AgMgAlF6 [#163], Mg_Ag, at the chemical potential limit most favorable to the defect by ML-r²SCAN with HSE06 band edges (remark: further charges may be stable) → formation energy with Fermi level in mid gap 2.3 eV
AlSiN3 [#62], S_N by ML-r²SCAN with HSE06 band edges (remark: further charges may be stable) → transition level above valence band (+1/0) 4.1 eV
Pd6AgSb(2 2 1) slab [#123] by ML-r²SCAN → work function 4.8 eV
Ca2MnZn5 [#61], V_Ca^{×}, Ca-rich by ML-r²SCAN → formation energy 2.2 eV